Estimates, from a fitted model

For each compound: ML-estimated shear sound velocity [km/sec]; ML-estimated volume per atom [Å³]
Mg0.75Cd2.25Sb2 | 1.58, 27.4
TaSmCa2O6 | 3.49, 13.42
Sr3Zn9As6P2 | 2.75, 21.2
Li3HSe2O8 | 2.47, 12.41
YbTi2As | 2.60, 18.88
Hg3Cs21Te12O16 | 1.39, 33.7
In2Dy4O9 | 2.93, 14.40
Mg2SiS4 | 3.59, 19.82